Rough figures, taken from calculations and perturbed at random

polar orthorhombic HfO2, Ti replacing a Hf atom beside a Sc atom occupying a Hf site
functional: approximate HSE06
remark: the host may rearrange around Sc_Hf–Ti_Hf(+1)
+1/0 thermodynamic level below the CBM: 5.79 eV

wurtzite GaN [P63mc], carbon atom occupying a nitrogen site next to carbon at a nitrogen site
functional: approximate HSE06
remark: C_N–C_N(+4) may not be converged; the host may rearrange around C_N–C_N(+4)
ε(+4/+2) above the valence band maximum: 0.4 eV

diamond, Be on C's site next to Mg on C's site
functional: approximate HSE06
0/-1 ionization level above the VBM: 2.14 eV

4H-SiC [P63mc], P_Si substitutional defect and the Sc_Si substitutional defect side by side
functional: approximate HSE06
+1/0 thermodynamic level (from VBM): 0.21 eV

2H-AlN, H at an interstitial site and an interstitial H atom side by side
functional: approximate HSE06
energy gain upon H_i(+1) + H_i(+1) → H_i–H_i(+2): -0.13 eV

HfZrO4 [Pc], N on O's site next to Y on Hf's site, an ordered alloy
functional: approximate HSE06
remark: N_O–Y_Hf(+1) is lower with its parts further apart
binding energy of the complex formed via N_O(+2) + Y_Hf(-1) → N_O–Y_Hf(+1): 0.56 eV

hexagonal BN, C occupying one B site next to C substituting for B
functional: approximate HSE06
transition level below conduction band (0/-1): 0.06 eV

Ru [P63/mmc], W on Ru moving with a neighbouring V_Ru, hcp
functional: approximate r2SCAN
diffusion barrier (in all three dimensions): 2.49 eV